Crystal  Space group  Theory  Estimated band gap with SOC [eV]
GaIrS  Pmn21  ML-HSE06 hybrid DFT  1.08
Hf2CuPt5  Pbam  ML-r2SCAN meta-GGA  0.00